| Formula | Symmetry | System | Method | Result |
|---|---|---|---|---|
| Bi2Ga4O9 | C222 | - | ML-r2SCAN+SOC | conduction-band spin splitting 49.9 meV |
| ordered Ba1.5Sr0.5FeRuO6 | P-3m1 | - | ML-r2SCAN+U | magnetisation μ0M 0.002 T |
| Li2MnI4 | I-42m | - | ML-r2SCAN+U+rVV10 | effective mass of holes in the a–b plane 2.54 m₀ |
| Sr6TeSe2S3 | C2/m | at 300 K | ML-r2SCAN+rVV10 | Γ_4ph as a percentage of Γ_total for heat-carrying phonons 7.0 |
| La2Ti12Si6Ru17 | C2 | - | ML-r2SCAN | interband part of Im ε(ω) at a photon energy of 1 eV 24.9 |
| La4Ir2O11 | P-1 | at 300 kelvin | ML-r2SCAN | heat-capacity-weighted anharmonic phonon linewidth as a percentage of frequency 2.47 |
| Mg3Zn4Ge2SeO14 | P-1 | - | ML-r2SCAN shifted to the HSE06 gap | ideal solar cell efficiency η (thickness L = 0.5 μm, direct absorption) 0.1 % |
| C18H24TiS6O6 | P-1 | - | ML-r2SCAN+rVV10 shifted to the HSE06 gap | direct absorption onset at α = 10 μm⁻¹ 2.42 eV |
| Pt3AlB | R-3c | - | ML-r2SCAN | vibrational free energy at 600 K -148 meV atom⁻¹ |
| TiOI | Pmmn | - | ML-r2SCAN+U+rVV10 | m*_DOS (electrons) 3.5 m₀ |
| BaHf(AsO4)2 | Pmmm | - | ML-r2SCAN shifted to the HSE06 gap | direct absorption onset at α = 10 μm⁻¹ 6.90 eV |
| RaYCo4O7 | Cmc21 | - | ML-r2SCAN+U | d(log moment)/d(log volume) 0.16 |